A machine-learned model estimated all of the following values to approximate the stated functional; they are not calculations or measurements. Some random noise has been added.

The ML-HSE06 prediction for the binding energy (cost of moving the two defects far apart, all species neutral) of substitutional Sn on the Si site and the Ru-on-Ge substitution side by side in SiGe (F-43m) is 0.06 eV.
ML-HSE06 puts the neutral-state binding energy for the W-on-Si substitution and one H atom in an interstitial position in adjacent positions in the silicon lattice at 2.2 eV.
If you need the interstitial-to-cluster binding energy for the Mn interstitial added to a vacant site bordered by one C in substitutional positions in Si (remark: all defects neutral), ML-HSE06 gives about 3.8 eV.
Checked the ML-HSE06 total cluster binding energy for a single BeP3V defect in germanium (remark: all defects neutral) and got 5.1 eV.
In the ML-HSE06 description of a complex of a single La atom replacing Ge and a single N interstitial at nearest-neighbour separation in SiGe, ordered as zinc blende (the real alloy is random), the pair dissociation energy (energy needed to split the neutral pair into isolated neutral defects) is 2.7 eV.
Turning to a single B interstitial immediately neighbouring one vanadium atom in place of a host Si atom in Si, the ML-HSE06 pair binding energy (energy of the isolated neutral defects minus that of the neutral pair) amounts to about 2.23 eV.
ML-HSE06 predicts the binding energy (drop in energy from two distant neutral defects to one neutral pair) for the first-neighbour pair formed by an extra Pt atom between lattice sites and one Sc atom in an interstitial position in SiGe to be 1.3 eV.
Evaluating the binding energy for Cu substituting for Si and the Cu interstitial in adjacent positions in the Si (Fd-3m) lattice (remark: all defects neutral) with ML-HSE06 gives 1.79 eV.
ML-HSE06 defect-defect binding energy for a single W interstitial in the first coordination shell of the Cr-on-Ge substitution in SiGe, ordered as zinc blende (the real alloy is random) (remark: all defects neutral): 2.4 eV.
